Formula, Symmetry, System, Theory, Result
CaSr5Si3, I4mm, calculated at 300 K, ML-r2SCAN, isotopically pure lattice thermal conductivity 0.97 W/(m K)
LuHBr2, P6_3/mmc, -, ML-r2SCAN+rVV10, mean lattice thermal conductivity with one isotope of each element at 300 K by the Boltzmann equation in r2SCAN 9.9 W/(m K)
ScGeTe4, P-1, calculated at 300 K, ML-r2SCAN, isotopically pure lattice thermal conductivity 1.07 W/(m K)
AgInMo3O8, P3m1, calculated at 300 K, ML-r2SCAN+U, isotopically pure lattice thermal conductivity 5.7 W/(m K)
ScInTe3, Cmc21, -, ML-r2SCAN+rVV10, mean lattice thermal conductivity with one isotope of each element at 300 K by the Boltzmann equation in r2SCAN 2.68 W/(m K)
SrYAuTe3, Pmn21, -, ML-r2SCAN+rVV10, mean lattice thermal conductivity with one isotope of each element at 300 K by the Boltzmann equation in r2SCAN 0.58 W/(m K)
Ta2Zn2Ru2N2O9, P4mm, calculated at 300 K, ML-r2SCAN, isotopically pure lattice thermal conductivity 8.3 W/(m K)
SbAs3Au8Se6S2, P2_1, calculated at 300 K, ML-r2SCAN+rVV10, isotopically pure lattice thermal conductivity 0.97 W/(m K)
Ca2ErNbO6, P2_1/c, calculated at 300 K, ML-r2SCAN, isotopically pure lattice thermal conductivity 3.03 W/(m K)
LiPbVO4, Pm, at 300 K, ML-r2SCAN, isotopically pure lattice thermal conductivity 1.44 W/(m K)
Sm2O3, P-3m1, calculated at 300 K, ML-r2SCAN, isotopically pure lattice thermal conductivity 5.9 W/(m K)
CaAg2F8, C2/c, at 300 K, ML-r2SCAN, isotopically pure lattice thermal conductivity 1.16 W/(m K)
NaSmTe2, R-3m, -, ML-r2SCAN, mean lattice thermal conductivity with one isotope of each element at 300 K by the Boltzmann equation in r2SCAN 2.20 W/(m K)
Li3LaMg6Bi3Sb3, Pnnm, temperature: 300, ML-r2SCAN, mean lattice thermal conductivity with one isotope of each element at 300 K by the Boltzmann equation in r2SCAN 1.76 W/(m K)
CaInBr3, Cmcm, temperature: 300, ML-r2SCAN+rVV10, mean lattice thermal conductivity with one isotope of each element at 300 K by the Boltzmann equation in r2SCAN 0.46 W/(m K)
MgInCrO4, Imma, -, ML-r2SCAN, mean lattice thermal conductivity with one isotope of each element at 300 K by the Boltzmann equation in r2SCAN 28.3 W/(m K)